Predictions of a model fitted to DFT for materials that may not exist (not calculations):

## Ba<sub>2</sub>O<sub>5</sub>Y<sub>2</sub>(301) surface (P2<sub>1</sub>/m, No. 11)
ML-r2SCAN results
ionization potential: 3.97 eV

## β-Al0.75In0.5Ga0.75O3/β-Al1.25In0.25Ga0.5O3 on β-AlGaO3(−201)
an ML model of a dielectric-dependent hybrid+SOC results
remark: this method failed a lab check
hole barrier from the first layer into the second: 0.46 eV

## K<sub>2</sub>Te<sub>3</sub>Ti (Cmc2<sub>1</sub>, No. 36)
ML-r2SCAN results
remark: without LO-TO splitting
highest zone-center phonon frequency: 286 cm⁻¹

## CSc(11-21) surface (P-62m, No. 189)
ML-r2SCAN results
surface energy: 1.70 J/m²

## RbThAgPo3 (Cmcm), (111) surface
ML-r2SCAN+rVV10 results
surface energy: 0.43 J/m²

## W (Pm-3n, No. 223), dilute Zr impurity
ML-r2SCAN results
heat of solution from its element: 0.54 eV

## FeGaRh<sub>2</sub>(001) surface (I4/mmm, No. 139)
ML-r2SCAN results
work function: 4.23 eV

## Mg<sub>9</sub>NiPdSc<sub>12</sub>Zn<sub>4</sub> (P3m1, No. 156)
ML-r2SCAN results
formation energy: -0.22 eV per atom